Values estimated by a neural network for possibly hypothetical materials:

Task: estimate the ML-r²SCAN+rVV10 with HSE06 band edges result for In on Cd's site in Cu2CdSiTe2Se2 [Fmm2] (remark: further charges may be stable).
Answer: (+/0) level relative to the valence band maximum 0.99 eV

Q: What does ML-r²SCAN+rVV10 with HSE06 band edges give for Hᵢ in HgCd₂S₃ [Cc] (remark: further charges may be stable)?
A: The (+/0) level relative to the valence band maximum is 1.50 eV.

Task: estimate the ML-HSE06 result for Cl(O) in CaMgP₂O₇ (calcium magnesium pyrophosphate) [P-1] (remark: further charges may be stable).
Answer: (+/0) level relative to the valence band maximum 4.88 eV

Q: What does ML-r²SCAN+rVV10 with HSE06 band edges give for Zr(Y) in CsYMnS₃ [Cmcm] (remark: further charges may be stable)?
A: The (+/0) level relative to the valence band maximum is 2.27 eV.

Q: What does ML-r²SCAN with HSE06 band edges give for interstitial H in Be2C [Fm-3m] (remark: further charges may be stable)?
A: The (+/0) level relative to the valence band maximum is 1.64 eV.

Q: What does ML-r²SCAN with HSE06 band edges give for H(O) in β-tungsten trioxide [Pbcn] (remark: further charges may be stable)?
A: The (+/0) level relative to the valence band maximum is 2.84 eV.

Task: estimate the ML-r²SCAN with HSE06 band edges result for La on Ca's site in Ca2HfSnO6 [P21/c] (remark: further charges may be stable).
Answer: (+/0) level relative to the valence band maximum 5.43 eV

Task: estimate the ML-HSE06 result for vanadium replacing In in TlZn₂InTe₄ [I-42m] (remark: further charges may be stable).
Answer: (+/0) level relative to the valence band maximum 0.01 eV

Task: estimate the ML-r²SCAN with HSE06 band edges result for Vac(As) in TlAl₂As₃ [Cmc2₁] (remark: further charges may be stable).
Answer: (+/0) level relative to the valence band maximum 0.73 eV

Q: What does ML-HSE06 give for O(Se) in Rb₃GePSe₇ [P-1] (remark: further charges may be stable)?
A: The (+/0) level relative to the valence band maximum is 0.12 eV.

Task: estimate the ML-r²SCAN+rVV10 with HSE06 band edges result for S(F) in Al₃F₁₁ [C2/c] (remark: further charges may be stable).
Answer: (+/0) level relative to the valence band maximum 3.36 eV

Q: What does ML-r²SCAN+rVV10 with HSE06 band edges give for Baᵢ in Ba₂TeSe₄ [P2₁/m] (remark: further charges may be stable)?
A: The (+/0) level relative to the valence band maximum is 1.22 eV.